| Formula | Theory | Remark | ρ [g cm⁻³] |
|---|---|---|---|
| melt-quenched amorphous Ge35Ag28W37 | ML-r2SCAN+rVV10 | a learned potential made the glass | 11.74 |